# Properties predicted by machine learning for possibly hypothetical materials (not simulated directly)

AlPSc [Cmcm, #63] was studied in ML-r2SCAN+rVV10, where its product of resistivity and mean free path equals 18.0 ×10⁻¹⁶ Ω m².
Within ML-DFT-r2SCAN, Ba2MgS3 [Pnma, #62] is found to have a hole mass parallel to the c-axis of 1.56 m₀.